Estimates, from a fitted model

Columns: ML-estimated elastic modulus [gigapascals]; ML-estimated Debye temperature [K]; ML-estimated thermal conductivity κ [W/(cm K)]; ML-estimated atomic volume [Å³]
cubic Co1.09Mn1.91Ga (F-43m): 200 418 0.080 12.6
ordered Ga0.5In0.5Ti3C2: 280 625 0.266 13.0
tetragonal SeSb0.038P0.912 (I41md): 21 174 0.0167 27
cubic HoNBi (F-43m): 71 177 0.103 22
ZrC4Se4N: 17 160 0.0255 25
Ti2AlC0.41N0.59: 290 732 0.296 13.3
Ag3BF6: 22 170 0.0072 13.6
tetragonal Zr1.5Ni2Sn1.5 (P42/mnm): 190 354 0.115 17.0
Ba0.92Ni4Sb3.27Sn8.73: 110 259 0.191 23
BaTb2Si2: 80 258 0.0217 28
Sm0.99Y0.01: 49 167 0.083 33
Ti2.5Sn0.5Ni2: 150 359 0.106 14.7
LiYCl4: 29 242 0.0143 24
Fe1.3Rh0.7: 180 369 0.57 13.1
Bi2Se0.98S0.148Sn0.592Te1.22: 46 158 0.00441 31
MnGeN: 180 455 0.136 12.3
K3Ag11Te16: 28 135 0.069 29
LaSn2: 78 218 0.118 29
NbVFe2O8: 140 484 0.0306 12.3
Pt0.08Si0.92C1.017B0.015: 350 875 0.380 11.1
Sn3SiO8: 270 593 0.263 11.0
CoPd7: 160 297 0.63 14.4
ZrBe2: 210 553 0.377 13.3
cubic TaTiMn (Im-3m): 170 325 0.187 15.6
cubic Al0.43NTi0.57 (Fm-3m): 460 906 0.250 9.2
Na6Ho2Br3N3: 70 300 0.0180 20
SnV2O7: 78 379 0.054 16.3
HfSn0.85As0.15: 160 266 0.077 21
CeMo12: 240 365 0.417 16.4
Ti0.38Ta0.53V0.09C0.6Ir0.4: 340 418 0.141 12.6
Hf0.16Zr0.84: 110 261 0.187 23
TiBiIr: 140 243 0.080 20